trigonal CrBi₂La₃O₉ in P3̄m1 | ML-r2SCAN+U | estimated least direct gap: 2.06 eV
cubic sodium oxide in Fm3̄m | ML-r²SCAN | electron polaron mass: 0.52 m_e
monoclinic Pt₉Pd₁₂NiCo₇ in C2/m | ML-r²SCAN | largest atomic moment: 2.32 μB
monoclinic FeBaO₂I in C2/m | ML-r2SCAN+U shifted to the HSE06 gap | onset of direct absorption at 10 per μm: 3.66 eV